compound & theory & remark & wetting angle θ [deg] \\
\hline
Pb(111) on MgGa2O4(001) (spinel structure) & ML-r2SCAN+rVV10 & this method failed a lab check & 94 \\
Ir (001)/orthorhombic perovskite-type SrSnO$_{3}$ (001) stack & ML-r2SCAN+rVV10 & this method failed a lab check & 111 \\
Hf (0001)/TiO2-terminated cubic perovskite-type SrTiO$_{3}$ (001) stack & ML-r2SCAN+rVV10 & this method failed a lab check & 66 \\
Ir (111)/Co2Si-type Ni$_{2}$Si (210) stack & ML-r2SCAN+rVV10 & this method failed a lab check & 57 \\
Cr (110)/molybdenum disilicide-type MoSi$_{2}$ (101) stack & ML-r2SCAN+rVV10 & this method failed a lab check & 69 \\
Zr (0001)/ZrO$_{2}$ (110) (polar orthorhombic hafnia type) stack & ML-r2SCAN+rVV10 & this method failed a lab check & 77 \\
Bi(0001) on TiSi2(111) (C49 structure) & ML-r2SCAN+rVV10 & this method failed a lab check & 2 \\
Bi (0001)/Hf-terminated orthorhombic perovskite-type SrHfO$_{3}$ (010) stack & ML-r2SCAN+rVV10 & this method failed a lab check & 63 \\